Surrogate-model predictions

NdTe(100) on a Bi2Te3(0001) substrate / ML-predicted r2SCAN+rVV10 (remark: this method failed a lab check: work of separation) / work of separation 0.58 J/m2
Ga(001) on a Zr3O(0001) substrate / ML-predicted r2SCAN+rVV10 / work of separation 3.23 J/m2
PbI2(0001) on a MoSe2(0001) substrate / ML-predicted r2SCAN+rVV10 / work of separation 0.22 J/m2
R-3m PtCoO2(0001) on Cmc21 K2S3(100) / ML-predicted r2SCAN+rVV10 (remark: this method failed a lab check: work of separation) / work of separation 2.24 J/m2
YB2(10-11) on an ErSb(100) substrate / ML-predicted r2SCAN+rVV10 / work of separation 1.52 J/m2
AlGaN2(010) [wurtzite (10-10)] on a TeO3(10-11) substrate / ML-predicted r2SCAN+rVV10 / work of separation 2.39 J/m2
Y5Ge3(10-10) on a Ti(0001) substrate / ML-predicted r2SCAN+rVV10 / work of separation 3.12 J/m2
PtAl(100) on a Nb3Se4(10-10) substrate / ML-predicted r2SCAN+rVV10 / work of separation 1.48 J/m2
TiB2(0001) on a Ba3SnO(110) substrate / ML-predicted r2SCAN+rVV10 / work of separation 1.6 J/m2
TiSi2(001) (Fddd) on a CaCd2Sb2(0001) substrate / ML-predicted r2SCAN+rVV10 (remark: this method failed a lab check: work of separation) / work of separation 1.51 J/m2
P63/mmc C(0001) on Pm-3m YPt3(100) / ML-predicted r2SCAN+rVV10 / work of separation 0.74 J/m2
LaMg3(100) on a VB2(10-12) substrate / ML-predicted r2SCAN+rVV10 / work of separation 2.78 J/m2